Estimated by a model fitted to DFT

According to estimated r²SCAN+rVV10, R-3m RbLaO2(10-14) on I222 Ag2BaSnSe4(001) has an ideal work of separation (W_sep) of 0.47 J/m^2. At the estimated r²SCAN+rVV10 level, P4/mcc NbTe4(110) on C2/m Pt3Si(10-1) shows an ideal work of separation (W_sep) of 1.23 J/m^2. According to estimated r²SCAN+rVV10, the tetragonal WB(001)/TaN(11-20) (P-62m) interface has an ideal work of separation (W_sep) of 2.54 J/m^2. According to estimated r²SCAN+rVV10, the cubic RuS2(100)/tetragonal BiOBr(001) interface has an ideal work of separation (W_sep) of 0.73 J/m^2. According to estimated r²SCAN+rVV10, the cubic Ti3InN(100)/trigonal Ge2As2Te5(0001) interface (remark: this method failed a lab check: work of separation) has an ideal work of separation (W_sep) of 1.97 J/m^2. According to estimated r²SCAN+rVV10, Pnma SrSnO3(001) on P213 ZrOS(110) has an ideal work of separation (W_sep) of 1.81 J/m^2. According to estimated r²SCAN+rVV10, Fm-3m Co2FeAl(110) on P63/mmc MgMoN2(10-12) (remark: this method failed a lab check: work of separation) has an ideal work of separation (W_sep) of 2.76 J/m^2. At the estimated r²SCAN+rVV10 level, the tetragonal Ta2Ni(211)/tetragonal Mo2N(101) interface shows an ideal work of separation (W_sep) of 5.81 J/m^2. At the estimated r²SCAN+rVV10 level, P-3m1 Sc2C(0001) on Fm-3m Li2S(111) (remark: this method failed a lab check: work of separation) shows an ideal work of separation (W_sep) of 0.69 J/m^2. At the estimated r²SCAN+rVV10 level, the hexagonal Zr(0001)/orthorhombic CoAsS(010) interface (remark: this method failed a lab check: work of separation) shows an ideal work of separation (W_sep) of 3.46 J/m^2. According to estimated r²SCAN+rVV10, the orthorhombic MgTe2O5(010)/monoclinic CaTiSiO5(100) interface has an ideal work of separation (W_sep) of 0.86 J/m^2. At the estimated r²SCAN+rVV10 level, the tetragonal Mo2N(101)/tetragonal CdZnTe2(100) [zincblende (110)] interface (remark: this method failed a lab check: work of separation) shows an ideal work of separation (W_sep) of 2.25 J/m^2. At the estimated r²SCAN+rVV10 level, P63/mmc Be(0001) on Pnma CaSnO3(100) (remark: this method failed a lab check: work of separation) shows an ideal work of separation (W_sep) of 2.6 J/m^2. According to estimated r²SCAN+rVV10, Fddd Ag2SeO4(011) on Fm-3m LiI(110) has an ideal work of separation (W_sep) of 0.94 J/m^2. At the estimated r²SCAN+rVV10 level, the Si-terminated La2SiO5(010) (X1 oxyorthosilicate type)/Cu(001) interface (remark: this method failed a lab check: a work of adhesion's change between two substrates) shows a separation work of 0.92 J/m^2. At the estimated r²SCAN+rVV10 level, the triclinic Fe3Al2Si3(001)/cubic LuN(100) interface shows an ideal work of separation (W_sep) of 2.09 J/m^2. At the estimated r²SCAN+rVV10 level, the cubic TaIr3(111)/trigonal HfS2(0001) interface (remark: this method failed a lab check: work of separation) shows an ideal work of separation (W_sep) of 1.26 J/m^2. At the estimated r²SCAN+rVV10 level, the tetragonal Ni2B(211)/cubic Ac(100) interface shows an ideal work of separation (W_sep) of 3.17 J/m^2. According to estimated r²SCAN+rVV10, the orthorhombic PbZrO3(001)/cubic CaSe(100) interface has an ideal work of separation (W_sep) of 1.43 J/m^2. At the estimated r²SCAN+rVV10 level, Fd-3m LaMg2(111) on P6/mmm TaB2(0001) shows an ideal work of separation (W_sep) of 3.86 J/m^2. At the estimated r²SCAN+rVV10 level, the tetragonal V5Si3(100)/orthorhombic Ag3Sn(001) interface shows an ideal work of separation (W_sep) of 2.65 J/m^2. At the estimated r²SCAN+rVV10 level, the V-terminated V3Si(001) (A15 type)/Sr(001) interface (remark: this method has passed no lab check, and failed one on pairs that react) shows a separation work of 1.77 J/m^2. At the estimated r²SCAN+rVV10 level, Im-3m W(100) on P6/mmm YSi2(10-10) shows an ideal work of separation (W_sep) of 4.66 J/m^2. At the estimated r²SCAN+rVV10 level, the cubic NdSb(100)/cubic ThTe(111) interface shows an ideal work of separation (W_sep) of 1.27 J/m^2.